Estimated by a model fitted to DFT

| crystal | theory | remark | W_sep [J/m²] |
|---|---|---|---|
| Pd(001) on La2O3(0001) (A-type sesquioxide structure) | estimated r2SCAN+rVV10 | this method failed a lab check: a work of adhesion's change between two substrates | 1.3 |
| hexagonal La (0001) deposited on δ-NbN (100) | estimated r2SCAN+rVV10 | - | 2.4 |
| monoclinic ScTaO₄ (010) deposited on tetragonal TeO₂ (100) | estimated r2SCAN+rVV10 | - | 0.7 |
| Cu3Au-type PaIr₃ (100) deposited on cubic NiMnSb (110) | estimated r2SCAN+rVV10 | - | 4 |
| C15 HfMo₂ (111) deposited on rhombohedral MgPSe₃ (0001) | estimated r2SCAN+rVV10 | this method failed a lab check: work of separation | 3.1 |
| Cu (001) on ThO₂ (111) (fluorite type) | estimated r2SCAN+rVV10 | this method failed a lab check: a work of adhesion's change between two substrates | 1 |
| Fd-3m Ag2MoO4(110) on P21/c LaTaO4(100) | estimated r2SCAN+rVV10 | - | 1 |
| C40 NbGe₂ (10-10) deposited on CsCl-type TbZn (110) | estimated r2SCAN+rVV10 | - | 2.9 |
| trigonal TiS₂ (0001) deposited on zircon-type ZrSiO₄ (100) | estimated r2SCAN+rVV10 | - | 0.3 |
| hexagonal WC (10-10) deposited on tetragonal MgF₂ (110) | estimated r2SCAN+rVV10 | this method failed a lab check: work of separation | 0.6 |
| α-Pt₂Si (112) deposited on tetragonal Bi₂O₂Se (103) | estimated r2SCAN+rVV10 | this method failed a lab check: work of separation | 1.2 |
| cubic FeNi₃ (100) deposited on orthorhombic CaH₂ (001) | estimated r2SCAN+rVV10 | this method failed a lab check: work of separation | 1.8 |
| Ibam Ba2ZnAs2(010) on Pn-3m SiC2N4(100) | estimated r2SCAN+rVV10 | - | 0.9 |
| rhombohedral Ni₃S₂ (21-31) deposited on orthorhombic CaCl₂ (010) | estimated r2SCAN+rVV10 | this method failed a lab check: work of separation | 0.5 |
| P4/mbm Ta3B2(100) on Pnma Co2Si(101) | estimated r2SCAN+rVV10 | - | 5.1 |
| I4/mcm Mo2B(211) on P4/mmm CoPt(101) | estimated r2SCAN+rVV10 | - | 4.5 |